| Crystal | Symmetry | System | Functional | Surface formation energy [J m-2] |
|---|---|---|---|---|
| Mg2SnBSe | P63/mmc | (0001) surface | ML-r2SCAN | 0.55 |
| Zn3Ta2N3 (zinc tantalum nitride) | R-3m | (01-12) slab | ML-r2SCAN | 1.24 |
| La3Lu5Rh4 | Pm | (001) surface | ML-r2SCAN | 0.95 |
| ZrHf2SiB4 | Pmmm | (001) surface | ML-r2SCAN | 2.16 |